# Values estimated by a neural network for materials that may not exist (not first-principles results)

Li₃Ni₂Mn₂O₈ (P1̄, No. 2) was studied in ML-r2SCAN+U shifted to the HSE06 gap, where its direct absorption at 589 nm equals 1 per μm.